Ac2GaN3 (space group P21/c) | ML-r²SCAN+rVV10 | modulus of elasticity in shear 52 GPa
CaPt2 (space group P63/mmc) | ML-r²SCAN | modulus of elasticity in shear 58 GPa
In3SbSe3 (space group Pmn21) | ML-r²SCAN+rVV10 | modulus of elasticity in shear 14 GPa
CaAsO₃ (space group Cmcm) | ML-r²SCAN | modulus of elasticity in shear 56 GPa